Machine-learning estimates, not calculations

{"formula": "HfO2", "sg": "Pca21", "case": "Re on Hf's site next to Sc on Hf's site", "xc": "estimated HSE06", "remark": "shallow levels aren't counted", "transition level ε(4-/3-) measured from the VBM [eV]": 5.36}
{"formula": "4H-SiC", "case": "Sn_C–Ba_C center", "xc": "ML-estimated HSE06", "remark": "shallow levels aren't counted", "transition level ε(2-/-) measured from the VBM [eV]": 2.65}